| crystal | space group | method | hyperbolic bandwidth [eV] |
|---|---|---|---|
| Mg2Zr2ScVAg4Sn2 | Cm | ML-r2SCAN meta-GGA | 0.000 |